At the ML-r2SCAN+rVV10 level, C2H6MgO6 (P4mm) shows an electron band mass of 3.1 m_e. According to ML-r2SCAN with HSE06 band edges, a carbon-for-bismuth substitution (CBi) in BiSbO4 (C2/c) (remark: further charges may be stable) has an acceptor ionization energy (0/−) of 2.50 eV.